* non-crystalline Si₀.₇₉B₀.₂₁OxNy (N/(N+O) = 0.19): ML-r2SCAN+rVV10 (remark: a learned potential made the glass) Young's modulus E 79 GPa